Rb2TlInTe4 in P-3m1 by ML-r²SCAN+rVV10 => hole effective mass in the ab plane 0.67 mₑ
GaOsF6 in R-3 by ML-r²SCAN+U => hole effective mass in the ab plane 18.8 mₑ
NiFrSbS4 in No. 140 by ML-r²SCAN+rVV10 => hole effective mass in the ab plane 6.9 mₑ
Ga2GeS in No. 122 by ML-r²SCAN+rVV10 => hole effective mass in the ab plane 0.60 mₑ
Gd2CF2 in No. 164 by ML-r2SCAN meta-GGA => hole effective mass in the ab plane 2.01 mₑ
MnZrF6 in R-3 by ML-r²SCAN+U+rVV10 => hole effective mass in the ab plane 16.2 mₑ
Eu2Na3Cl2H5 in No. 139 by ML-r²SCAN+rVV10 => hole effective mass in the ab plane 15.2 mₑ
RbCsBr2F2 in No. 107 by ML-r²SCAN+rVV10 => hole effective mass in the ab plane 3.2 mₑ
Mo2MgZnO8 in No. 119 by ML-r2SCAN meta-GGA => hole effective mass in the ab plane 3.6 mₑ
GaTlRb2O4 in No. 82 by ML-r2SCAN meta-GGA => hole effective mass in the ab plane 5.9 mₑ
MoAlAcO6 in No. 163 by ML-r2SCAN meta-GGA => hole effective mass in the ab plane 2.06 mₑ
Mg2SrF6 in No. 162 by ML-r2SCAN meta-GGA => hole effective mass in the ab plane 14.4 mₑ
CeCsLiBr6 in No. 163 by ML-r²SCAN+rVV10 => hole effective mass in the ab plane 12.6 mₑ
InNaPo2 in No. 140 by ML-r²SCAN+rVV10 => hole effective mass in the ab plane 0.48 mₑ
Te2O3 in R-3 by ML-r2SCAN meta-GGA => hole effective mass in the ab plane 1.14 mₑ
Ga2Te2S in I41md by ML-r²SCAN+rVV10 => hole effective mass in the ab plane 0.47 mₑ
Cs2MgPdCl6 in I4/mmm by ML-r²SCAN+rVV10 => hole effective mass in the ab plane 2.78 mₑ
AlAuGeS4 in No. 82 by ML-r2SCAN meta-GGA => hole effective mass in the ab plane 1.72 mₑ
RbSc(CO3)2 in R-3 by ML-r2SCAN meta-GGA => hole effective mass in the ab plane 3.7 mₑ
Cu3Ti2Te2P3F34 in No. 148 by ML-r²SCAN+rVV10 => hole effective mass in the ab plane 29.6 mₑ
Na2SrMnP2O8 in No. 164 by ML-r²SCAN+U => hole effective mass in the ab plane 5.3 mₑ
Al2BaSe4 in No. 97 by ML-r²SCAN+rVV10 => hole effective mass in the ab plane 1.44 mₑ
In2Cr2O7 in No. 141 by ML-r²SCAN+U => hole effective mass in the ab plane 2.41 mₑ
Sc2Li2Ba3O5S2 in No. 139 by ML-r2SCAN meta-GGA => hole effective mass in the ab plane 0.88 mₑ
AcNaS2 in No. 166 by ML-r²SCAN+rVV10 => hole effective mass in the ab plane 2.63 mₑ
Mo2Rb3O6F3 in No. 194 by ML-r2SCAN meta-GGA => hole effective mass in the ab plane 6.0 mₑ
CaPb3Br8 in R-3m by ML-r²SCAN+rVV10 => hole effective mass in the ab plane 1.59 mₑ
Mg2FrRbS2 in No. 99 by ML-r²SCAN+rVV10 => hole effective mass in the ab plane 0.90 mₑ
Na2SiO6H6 in No. 147 by ML-r²SCAN+rVV10 => hole effective mass in the ab plane 9.3 mₑ
BiAc3Rb4S8 in No. 166 by ML-r²SCAN+rVV10 => hole effective mass in the ab plane 1.62 mₑ
CdNb2O11P2 in No. 167 by ML-r2SCAN meta-GGA => hole effective mass in the ab plane 3.5 mₑ